- interface of Mg0.0625Cd0.9375Te with Hg0.5Mg0.5Se0.125Te0.875, pseudomorphic on CdTe(001): ML-HSE06 + SOC (remark: this method failed a lab check) band offset VBM(Cd0.9375Mg0.0625Te) − VBM(Hg0.5Mg0.5Se0.125Te0.875) 0.03 eV
- In in Ni at 400 K: ML-DFT-r2SCAN free energy of grain boundary segregation -0.74 eV
- K(110) on Zr-ended Zr2SnC(0001) (211 MAX structure): ML-r²SCAN+rVV10 (remark: this method failed a lab check) separation work 1.07 J/m^2
- CoH2Pd4PtV2 (space group F-43m): ML-DFT-r2SCAN E_f -0.19 eV per atom